According to ML-r2SCAN meta-GGA, Nb2AlC on InP(110) has an interfacial energy of 0.26 J/m².

According to ML-r2SCAN meta-GGA, the Zr₂Co/Ge(111) metal-semiconductor junction has an interfacial energy of -0.62 J/m².